Calculated results with some random noise added

Calculations on Ge_Al–Y_Al in α-aluminium oxide with approximate HSE yield a pair binding energy (isolated defects minus complex) for p-type limit, EF = Ev of -0.29 eV. With approximate HSE, we obtain for Au on a lattice site paired with vanadium at an interstitial site in elemental silicon (Si) a donor ionization energy (+1/0) of 0.62 eV. With approximate HSE, we obtain for B_Si–O_i in 4H-carborundum (remark: B_Si–O_i(+1) can rearrange into a lower defect; B_Si–O_i can rearrange into a lower defect) a pair binding energy (isolated defects minus complex) for B_Si^{×} + O_i^{•} -> (B_Si–O_i)^{•} of 2.49 eV. Calculations on Lu_Hf–N_O in monoclinic hafnium dioxide with approximate HSE (remark: the host may rearrange around Lu_Hf–N_O(+4); the host may rearrange around Lu_Hf–N_O(+3)) yield a charge-state transition level (+4/+3) referenced to the VBM of 1.52 eV. With approximate HSE, we obtain for F_N–Zn_Ga in gallium mononitride (GaN) a charge-state transition level (+1/-1) under the CBM of -0.24 eV.